Output of a DFT surrogate for materials that may not exist (not calculations):

[an ML model of the study of adsorption in HSE06+D4 (starting from r2SCAN's structures)] P (0001) in P6_3/mmc: energy change on hydrogen adsorption using the HSE06 hybrid functional with Grimme's D4 dispersion = 1.0 eV
[ML-r2SCAN+rVV10] Ga–Si–O glass (22.2 at.% Ga, 14.8 at.% Si and 63 at.% O) (remark: a learned potential made the glass): mass density = 3.7 g/cm3
[ML-r2SCAN+D3] SbS glass (atomic ratio Sb:S = 38:62) (remark: a learned potential made the glass): predicted electronic band gap ignoring tail states = 1.8 eV
[ML-r2SCAN meta-GGA] Mn1 Ni1 O3 in R-3: B0 = 211 GPa
[ML-r2SCAN meta-GGA] Ba6 Hf5 O18 Ti1 in R-3: εs = 51
[ML-HSE06 hybrid DFT] Ca3I4Br2 in R-3m: predicted electronic band gap = 4.7 eV
[ML-r2SCAN meta-GGA] V3Sb4 in C2/m: plasma frequency = 1.7 eV
[ML-r2SCAN meta-GGA] C2 Hf1 Mn2 in P-3m1: heat of formation = -0.3 eV atom⁻¹
[ML-r2SCAN+rVV10] As1 At1 Zn2 in I-42d: effective mass of a hole (m*h) = 0.5 m_e
[ML-r2SCAN with HSE06's shift] Ge–Zr–Bi–Ti–O glass (16.6 at.% Ge, 11.5 at.% Zr, 3 at.% Bi, 2.7 at.% Ti and 66.2 at.% O) (remark: a learned potential made the glass; this method failed a lab check): predicted Tauc-plot optical bandgap = 4.6 eV
[ML-r2SCAN+rVV10] normal spinel MgIn2S4 (311): surface energy σ = 0.7 J m⁻²
[ML-r2SCAN+rVV10] Sn–Mg–O glass (26.2 at.% Sn, 10.7 at.% Mg and 63.1 at.% O) (remark: a learned potential made the glass): per-atom formation energy = -2.0 eV atom⁻¹
[ML-r2SCAN+U] MgGe2F6 in P42/mnm: conduction-band effective mass = 0.9 m_e
[ML-r2SCAN with HSE06 band edges] Re1 S4 V1 in Pnma, point defect I(S) (remark: further charges may be stable): trap level Et − Ev (+/0) = 0.8 eV
[ML-r2SCAN meta-GGA] Ba2 Ga1 Pd4 Sn1 (01-13) in P-3m1: work function = 3.1 eV
[ML-r2SCAN+rVV10 with HSE06 band edges] monolayer PtTe2 on Zn(10-10) (remark: this method failed a lab check): electron barrier height = 0.7 eV
[ML-r2SCAN with HSE06 band edges] ZnSe (110)/MoB interface (remark: this method failed a lab check): electron barrier height = 0.8 eV
[ML-r2SCAN+rVV10] C2/m NbTe2(10-1) on P3121 BeF2(10-10) (remark: this method failed a lab check): separation work = 0.2 J m⁻²
[ML-r2SCAN meta-GGA] Co in P6_3/mmc, isolated Ge impurity: enthalpy of solution from the pure element = -0.3 eV
[ML-r2SCAN meta-GGA] Mg3(LuO3)(OH)3 in P63/m (remark: without LO-TO splitting): highest Γ-point phonon frequency = 3631 cm⁻¹
[ML-HSE06 with spin–orbit coupling] Ga0.875Al0.125As/Hg0.1875Zn0.5Mg0.3125S heterostructure grown on GaAs(110) (remark: this method failed a lab check): VBM of Al0.125Ga0.875As relative to Hg0.1875Zn0.5Mg0.3125S = 1.5 eV
[an ML model of the study of a defect (r2SCAN+rVV10, against HSE06's band edges)] Ag2 Ge1 Hg1 S2 Te2 in C2, point defect Bi(S) (remark: further charges may be stable): defect formation energy at mid-gap under the most favorable growth conditions = 1.5 eV
[ML-r2SCAN+rVV10] Ag (001)/Al-terminated AlB2 (0001) stack (remark: this method failed a lab check): ideal work of separation (W_sep) = 2.2 J m⁻²
[ML-HSE06 with spin–orbit coupling] Al0.0625Ga0.9375As/Al0.25Ga0.75As on Si0.0625Ge0.9375(001) (remark: this method failed a lab check): CBM of Al0.25Ga0.75As relative to Al0.0625Ga0.9375As = 0.1 eV
[ML-r2SCAN meta-GGA] amorphous Al42Ge24Sb19Zn15 oxide (remark: a learned potential made the glass): static dielectric constant ε0 = 10
[ML-r2SCAN+rVV10] tetragonal WO3 (001) covered by tetragonal BaTiO3 (100) (remark: this method failed a lab check): separation work = 0.7 J m⁻²
[ML-r2SCAN meta-GGA] In–W–Ge–O glass (13 at.% In, 11.7 at.% W, 7 at.% Ge and 68.4 at.% O) (remark: a learned potential made the glass): static dielectric constant ε0 = 11
[ML-r2SCAN meta-GGA] Rh2Zn6Ga in C2/m: predicted electronic band gap = 0.0 eV
[ML-r2SCAN+D3] GeSiTeSe glass (atomic ratio Ge:Si:Te:Se = 27:13:19:41) (remark: a learned potential made the glass): ΔE_form = -0.2 eV atom⁻¹
[an ML model of a dielectric-dependent hybrid with spin–orbit coupling] KTaO3/Pb0.5Ca0.5SnO3 heterostructure grown on K0.5Ag0.5TaO3(001) (remark: this method failed a lab check): CBM of Ca0.5Pb0.5SnO3 relative to KTaO3 = 0.5 eV
[ML-r2SCAN, quasi-harmonic to first order] Mn8 Sc1 Zr3 in R3m: r2SCAN-calculated average linear thermal expansivity at room temperature = 12 ×10⁻⁶ K⁻¹
[ML-r2SCAN+rVV10 with HSE06 band edges] hexagonal InGaO3 (0001)/trigonal Lu2O3 (01-11) junction, lattice match 2: VBM of InGaO3 relative to Lu2O3 = -1.3 eV